Values estimated by a neural network for known or invented materials (not first-principles results):

We ran ML-DFT-r2SCAN on monoclinic Zr2Be6CuGePd3 in Pm and found that its modulus of rigidity is 72 GPa.

We ran ML-DFT-PBEsol on rhombohedral NaLi3Ti4B12 in R-3m and found that its modulus of rigidity is 62 GPa.

We ran ML-DFT-r2SCAN on rhombohedral Na2Ca3Ta2O9 in R32 and found that its modulus of rigidity is 40 GPa.

We ran ML-r²SCAN+rVV10 on rhombohedral Cd4MgSe5 in R3m and found that its modulus of rigidity is 15 GPa.

When orthorhombic Sc2SnS in Cmcm is calculated with ML-DFT-r2SCAN, the modulus of rigidity is 45 GPa.

When cubic Rb2YPuO6 in Fm-3m is calculated with ML-r²SCAN+U, the modulus of rigidity is 66 GPa.

We ran ML-DFT-r2SCAN on tetragonal Pd15PtCd4 in P4/mmm and found that its modulus of rigidity is 43 GPa.

We ran ML-DFT-r2SCAN on monoclinic Zr4RhSi4 in C2/m and found that its modulus of rigidity is 101 GPa.